Approximate values: calculated results with some random noise added.

For the segregation energy E_seg from the Si0.5Ge0.5 interior for the Si0.5Ge0.5/Si(111) heterojunction with O incorporated interstitially at the interface (1.95×10¹⁴ per cm²) (remark: the alloy is an ordered stand-in), the approximate HSE06 value is about 0.0 eV.
Modelling Be substituting for Ga or In at the In0.5Ga0.5As/InP(001) interface (1.43×10¹⁴ per cm²) with approximate HSE06, one finds that the segregation energy E_seg from the InP interior is -0.33 eV.
In approximate r²SCAN, the ΔE_seg (bulk Ge → interface) associated with the Ge/Si(001) heterojunction with Mg on an interfacial Ge or Si site (1.69×10¹⁴ per cm²) is 0.1 eV.
The approximate r²SCAN number for the ΔE_seg (bulk Si → interface) of Ga replacing Ge or Si at the interface between Si0.75Ge0.25 and the Si(001) substrate (0.84×10¹⁴ per cm²) (remark: the alloy is an ordered stand-in) is -0.13 eV.
Question: For Li as an interstitial at the interface of Si0.5Ge0.5 on Si(111) (0.65×10¹⁴ per cm²) (remark: the alloy is an ordered stand-in), what is the segregation energy E_seg from the Si0.5Ge0.5 interior in approximate r²SCAN? Answer: -0.06 eV.
The segregation energy E_seg from the In0.5Ga0.5P interior obtained with approximate r²SCAN for Te in place of P at the interface of In0.5Al0.5P on In0.5Ga0.5P(001) (0.78×10¹⁴ per cm²) is about 0.06 eV.
If approximate r²SCAN is used for Pb replacing Ge or Si at the interface between Si0.5Ge0.5 and the Si(110) substrate (1.19×10¹⁴ per cm²) (remark: the alloy is an ordered stand-in), the resulting ΔE_seg (bulk Si → interface) is about -0.05 eV.
In this work, the ΔE_seg (bulk Si → interface) for the Ge/Si(110) heterojunction with B on an interfacial Ge or Si site (1.59×10¹⁴ per cm²) at the approximate HSE06 level is -0.46 eV.
We consider S incorporated on the As sublattice at the In0.5Al0.5As-on-In0.5Ga0.5As(001) interface (1.44×10¹⁴ per cm²), for which the approximate HSE06 segregation energy E_seg from the In0.5Ga0.5As interior is about 0.06 eV.
Checked the approximate HSE06 segregation energy E_seg from the Al0.25Ga0.75As interior for S incorporated on the As sublattice at the Al0.25Ga0.75As-on-GaAs(001) interface (1.56×10¹⁴ per cm²) and got 0.00 eV.
Entry for N substituting for Ge or Si at the Si/Si0.75Ge0.25(001) interface (1.66×10¹⁴ per cm²) (remark: another sort of site lies lower; the alloy is an ordered stand-in; a nearly equal site gives another shift): approximate HSE06 ΔE_seg (bulk Si → interface) = about 0.0 eV.
Result for Te in place of Ge or Si at the interface of Si0.5Ge0.5 on Si(110) (1.19×10¹⁴ per cm²) (remark: the alloy is an ordered stand-in), approximate r²SCAN level, segregation energy E_seg from the Si0.5Ge0.5 interior: 0.07 eV.
